A fitted model's guesses for possibly hypothetical materials:

Mn2NbPt2Ge (space group C2/m) / ML-r2SCAN / enthalpy of formation: -0.50 eV atom⁻¹
orthorhombic EuTh2TeO4 (space group Imm2) / ML-r2SCAN+rVV10 / enthalpy of formation: -3.50 eV atom⁻¹
rhombohedral YSc3O6 (space group R3) / ML-r2SCAN / enthalpy of formation: -3.81 eV atom⁻¹
triclinic Zn10In6Fe3BC (space group P1) / ML-r2SCAN / enthalpy of formation: 0.08 eV atom⁻¹